formula; symmetry; theory; speed of sound (transverse waves) [km/s]
Mg6ZnCoRh2; Cmcm; ML-r2SCAN; 2.78
Sr₃PaTa₂N₆; P1̄, No. 2; ML-r2SCAN; 2.92
TePt₄Zn₃; P4/mmm, No. 123; ML-r2SCAN; 1.69
Ca₃AgAl₃Si₂; P6̄2m, No. 189; ML-r2SCAN; 4.09
V3NiIr2ZnAl2; Amm2; ML-r2SCAN; 3.16
magnesium molybdate; C2/c, No. 15; ML-r2SCAN+rVV10; 3.10
Mg₅Ag₂₀Te₃P₁₀Se₂; P2₁/c, No. 14; ML-r2SCAN; 1.90
Sr₂Mn₂Fe₂RhO₁₀; Amm2, No. 38; ML-r2SCAN+U; 3.50
ScVCo₂Sb₂; Pmn2₁, No. 31; ML-r2SCAN; 3.23
ZrTi₂CeO; I4/mcm, No. 140; ML-r2SCAN; 2.95
Ta₂Ti₃Al₃Rh₄; Fddd, No. 70; ML-r2SCAN; 3.10
Sc₄Si₄Ag₁₅Pd₅; P4₂/mmc, No. 131; ML-r2SCAN; 2.05
Sr₂Mn(OH)₆; P2₁/c, No. 14; ML-r2SCAN+U; 2.81
Cr₂ZrS₄; C2/m, No. 12; ML-r2SCAN; 3.26
Hf₂GeTe₂; P6₃/mmc, No. 194; ML-r2SCAN; 1.70
Li₃Ca₃Sn₃Hg₅; P4₂/mnm, No. 136; ML-r2SCAN; 1.79
GaMoNi₆; Pmm2, No. 25; ML-r2SCAN; 3.00
GdHfZrScO₇; P1̄, No. 2; ML-r2SCAN; 3.53
Mg₂Co₅B₄; Fmmm, No. 69; ML-r2SCAN; 4.16
Cu₃Sn₅Se₅S₃; Cm, No. 8; ML-r2SCAN; 1.86
FeNiSn₃; Cmmm, No. 65; ML-r2SCAN; 2.45
Cs₄BiFeO₆; Amm2, No. 38; ML-r2SCAN+U; 1.66
Sc2Pd3Zn2; C2/m; ML-r2SCAN; 2.13
BiO2; P-1; ML-r2SCAN; 2.06